# Neural-network predictions for known or invented materials

crystal  space group  system  functional  result
Nb2Pd9Au  P4/mmm  -  ML-r²SCAN  A_U 0.41
K5Mo3O11(OH)  C2/m  -  ML-r²SCAN  hole density-of-states effective mass 16.2 m0
Pt3AgSn4  P63/mmc  -  ML-r²SCAN  worst-axis ρ_0λ 22.5 ×10⁻¹⁶ Ω m²
bismuth tin telluride (Bi2Sn2Te5)  P-3m1  (01-13) surface, from the bulk band edges  ML-HSE  electron affinity χ 3.93 eV